# Estimates from a network trained on simulations for known or invented materials

[ML-r2SCAN+rVV10] monoclinic Be₃Al₂In₄Se₁₂ (C2): direction-averaged coefficient of linear thermal expansion (CLTE) at room temperature = 7.3 ppm/°C
[ML-r2SCAN+U] tetragonal NiGaCrO₄ (P4₁22) (remark: without LO-TO splitting): highest Γ-point phonon frequency = 716 1/cm
[ML-r²SCAN] As dissolved in Co (hcp) at 800 K: ΔG_seg (bulk → GB) = -0.49 eV
[ML-r2SCAN+rVV10 with HSE06 band edges] P4₂/mnm magnesium fluoride (100) grown on R-3m sodium lutetium sulfide (0001), coincidence cell 2: barrier height for holes going from MgF₂ to NaLuS₂ = -7.08 eV
[ML-r²SCAN] Na2ZnSiTe4 (I-42m): heat of formation = -0.59 eV per atom
[ML-r²SCAN] Sr2LaNi3 (P42/mmc), (101) surface: work function = 2.50 eV
[ML-r2SCAN+rVV10] Cc Cu₂SiSe₃(010) covered by Pnma dinickel silicide (100) (remark: this method failed a lab check): work per unit area to separate the interface into two free surfaces = 2.00 J m-2
[ML-r²SCAN] orthorhombic Rb₂LiVS₄ (Fddd): bulk modulus B0 = 17.7 GPa
[ML-r²SCAN] orthorhombic SrGe₄O₉ (Cmmm): heat of formation = -2.05 eV per atom
[ML-HSE] MgSe2 (Pa-3), Cl on Se's site (remark: further charges may be stable): charge-state transition level (-/0) referenced to the VBM = 1.24 eV
[ML-r²SCAN] Y7Fe2NiB6Pd (P2): Drude plasma frequency = 1.62 eV
[ML-HSE] monoclinic CaCr₂O₄ (P2₁/c), substitutional C on the O site (C(O)) (remark: further charges may be stable): charge-state transition level (-/0) referenced to the VBM = 2.16 eV
[ML-r2SCAN+rVV10] a-Ta₀.₄₂Ti₀.₂₆Zr₀.₂₃Hf₀.₀₉O₂.₂₁ (remark: a learned potential made the glass): formation energy E_f = -3.29 eV per atom
[ML-HSE] (10-10)-oriented hexagonal NaAs surface (P6₃mc), from the bulk band edges: VBM depth below vacuum = 3.02 eV
[ML-HSE] (10-2)-oriented triclinic TlIn₃Al₈P₁₂ surface (P1), from the bulk band edges: VBM depth below vacuum = 5.90 eV
[ML-r²SCAN] (001)-oriented tetragonal BaAl₂S₄ surface (P4/nbm): VBM depth below vacuum = 4.46 eV